The numbers that follow are not calculations or measurements: all are machine-learned estimates of what the specified method would give. Some random noise has been added.

For a single P2CV defect in Ge, we find the ML-HSE06 total association energy (energy released when the vacancy and all dopants come together, all species neutral) to be about 2.89 eV.
In this work, the dopant segregation energy for the Y5Ge3/Ge(111) heterointerface hosting the S_i defect (remark: an idealized interface) at the ML-r2SCAN level is -5.94 eV.
The pairwise binding energy for the nearest-neighbour configuration of F substituting for Si and an interstitial Zr atom in silicon (remark: all defects neutral), according to ML-HSE06, is 3.0 eV.
Q: What is the ML-r2SCAN+rVV10 work of separation (relaxed separated slabs minus the joined interface, per unit area, with the impurity on its preferred side) for fluorite-type CaF2(111) covered first with C at an areal density of 5.9 nm^-2 and then with Rh(001) (remark: this method failed a lab check: a work of adhesion's change between two substrates)? A: about 0.3 J/m2.
Method: ML-HSE06; property: complex binding energy (sum of the two neutral formation energies minus that of the neutral pair); structure: the nearest-neighbour pair of C at an interstitial site and the Re_Si substitutional defect in Si; value: 2.2 eV.
The ML-HSE06 functional places the binding energy (drop in energy from two distant neutral defects to one neutral pair) for the 1NN complex of As occupying one Al site with the Sc interstitial in α-Al2O3 at 3.65 eV.
Going by ML-HSE06, the binding energy (drop in energy from two distant neutral defects to one neutral pair) for Li at an interstitial site as a nearest neighbour of La at a site normally held by Ge in SiGe, ordered as zinc blende (the real alloy is random) should be about 2.0 eV.
For reference, the ML-r2SCAN relaxed film-substrate work of separation for TiAl(101) on rhombohedral trifluoride-type AlF3(01-12) with F at 1/4 monolayer coverage between them (remark: not checked against measurements) is 0.8 J/m2.
Note on LaSe (relaxed from COD 1539378) on Si(111) with the Ge-on-Si substitution at the interface (remark: an idealized interface): minimum segregation energy (interface minus semiconductor interior, at the most favourable site) with ML-r2SCAN is -0.3 eV.
At the ML-HSE06 level, the pair dissociation energy (energy needed to split the neutral pair into isolated neutral defects) for Cu at an interstitial site with one Cr atom in an interstitial position as its nearest neighbour in CdTe is about 0.5 eV.
Q: What is the ML-HSE06 pairwise binding energy for an interstitial Ni atom directly beside Ta substituting for N in orthorhombic Si2N2O (remark: all defects neutral)? A: 1.5 eV.
According to ML-HSE06, the defect-pair binding energy for the O_i defect as a nearest neighbour of N at an interstitial site in silicon (remark: all defects neutral) equals about 1.25 eV.
In this work, the pair dissociation energy (energy needed to split the neutral pair into isolated neutral defects) for zinc-blende InP containing a single C atom replacing P and substitutional Ni on the In site as nearest neighbours at the ML-HSE06 level is -0.9 eV.
Within ML-r2SCAN+rVV10, the relaxed interfacial work of separation for a film of Re(0001) on rock salt-type NbN(001) with 1.0e15 O atoms per square centimetre at the interface (remark: this method has passed no lab check, and failed one on pairs that react) comes to about 1.7 J/m2.
The table lists the ML-r2SCAN+rVV10 relaxed work of separation (cost per unit area of detaching the film, with the impurity on the more favourable face) for Ni(001) on HfO2(001) (baddeleyite structure) with Mg at 11.4 atoms per nm² trapped beneath the film (remark: this method failed a lab check: a work of adhesion's change between two substrates) as 1.7 J/m2.
